These calculated values have been blurred a little, so none is exact

Formula; Symmetry; Case; Functional; Remark; Result
polar orthorhombic HfO2; -; nearest-neighbor pair of a Sr_Hf substitution and C substituting for O; approximate HSE06; -; neutral binding energy 5.26 eV
monoclinic Ga2O3; -; nearest-neighbor pair of Li at a Ga site and F on the O site; approximate HSE06; -; binding energy (attraction positive) for F_O(+1) + Li_Ga(-2) → F_O–Li_Ga(-1) 1.61 eV
bulk 2H-MoS2; -; substitutional Ta on the Mo sublattice beside C at a S site; approximate HSE06; -; position of the -1/-2 level above the VBM 1.21 eV
diamond cubic Si; Fd-3m; single Ga atom replacing Si with Co at an interstitial site as its nearest neighbour; approximate HSE06; -; binding energy for Ga_Si(-1) + Co_i(+1) → Ga_Si–Co_i(0) 0.3 eV
In0.5Ga0.5As, with In and Ga in alternate (001) planes (the real alloy is mostly random); -; Si substituting for Ga paired with a vacancy on the As site; approximate HSE06; -; reaction energy gain for Si_Ga(+1) + v_As(+1) + e⁻ → Si_Ga–v_As(+1) -0.07 eV
zinc-blende GaAs; -; C_As substitution next to substitutional gallium on the arsenic sublattice; approximate HSE06; -; binding energy (attraction positive) for C_As(-1) + Ga_As(-1) → C_As–Ga_As(-2) -0.25 eV
wurtzite GaN; -; In on Ga's site next to interstitial Ga; approximate HSE06; the host may rearrange around In_Ga–Ga_i(-1); location of ε(+1/-1) above the valence band edge 3.11 eV
m-ZrO2; -; complex of F substituting for O and a single Cl atom replacing O at nearest-neighbour separation; approximate HSE06; -; binding energy with the Fermi level at mid-gap 0.39 eV
wurtzite BeO; -; missing Be atom; approximate HSE06; -; transition level above valence band (0/-1) 1.83 eV
wurtzite AlN; P63mc; missing Al atom beside Si in place of one Al atom; approximate HSE06; -; position of the +1/0 level above the VBM 1.43 eV